Neural-network predictions for materials that may not exist (not calculations).

ML-r²SCAN gives Sr₂SiO₃Br₂ in R32 an effective hole mass of 5.1 m0.

ML-r2SCAN+U+rVV10 predicts that AgMnNaBr₃Cl₃ in P1̄ has an effective hole mass of 1.62 m0.